At the ML-r²SCAN level, Bi2ZnZrO6 (space group P21/c) (at 300 K) shows an isotopically pure lattice thermal conductivity of 1.59 W/m-K.